Estimates, from a fitted model

Columns: ML-estimated band gap energy [eV]; ML-estimated thermal conductivity [W/(cm K)]; ML-estimated Debye temperature θ_D [K]; ML-estimated ΔH_f [eV/atom]
Tl2TaV2Se6 = 0.34 0.0076 175 -0.76
CsHg₀.₄Sn₀.₆Br₂Cl (Pm3̄m) = 1.76 0.0037 130 -1.41
MnMg0.8Cr1.2O4 = 2.17 0.059 572 -2.50
Ba₄HoB₃O₁₀ = 5.46 0.015 336 -3.22
V₂Rh₄Se₁₃ = 0.57 0.026 235 -0.56
Na₃Sm(AsS₄)₂ = 2.24 0.010 227 -0.98
LiTlO2 (R-3m) = 2.40 0.035 288 -1.30
Sm₀.₃₄Sr₀.₆₆MnO₃ = 1.48 0.029 524 -2.71
SrPNO₂ = 5.84 0.027 450 -2.46
CaNi(TiO₃)₂ = 2.43 0.027 606 -2.95
Lu₀.₈₈Ho₀.₁₂VO₄ = 3.73 0.067 408 -3.15
Sn0.1Ge0.9Se = 1.08 0.009 213 -0.29
GeS0.97O0.03 = 1.62 0.018 270 -0.37
KYS₄ = 2.54 0.020 302 -1.47
As₂CSe₃NO₁₁ = 4.19 0.016 287 -0.97
ZrHg₃Se₁.₉S₀.₁Br₆ = 2.39 0.0036 119 -0.90
In0.9Er0.1GaZn2O5 = 3.23 0.11 438 -2.02
Cu₀.₉₆Li₀.₀₄TaN₂ = 1.61 0.08 358 -0.66
NaFe₂P₁.₈As₀.₂HO₈ = 3.25 0.022 494 -2.11
Pb0.3Sr0.1Ca0.3Ba0.3MoO4 = 3.53 0.019 305 -2.38
KYb(NTe3)2 = 0.56 0.015 150 -0.37
Mg₀.₆Cd₅.₄P₇ = 1.20 0.017 264 -0.23
NiF₁.₉₄Cl₀.₀₆ = 5.89 0.071 454 -2.23
V1.8Ti0.2H10S2O13 = 2.72 0.018 400 -1.41
Sr₂.₄Ba₀.₆Zr₂O₇ = 5.03 0.022 501 -3.56
CsGaP₂O₇ = 6.26 0.019 390 -2.51
Tl₀.₉₅Cu₀.₀₅S (I4/mcm) = 1.09 0.0052 137 -0.27
W0.6Hf0.4SSe = 0.96 0.065 210 -0.98
Zn₀.₇₄Mn₀.₂₆Ga₂Se₄ = 2.41 0.025 249 -0.80
InTeCl = 2.37 0.011 149 -0.80
BaTa₂Se₆ = 0.96 0.011 157 -1.17
GaSb₀.₈₃Bi₀.₁₇ = 0.34 0.062 247 -0.17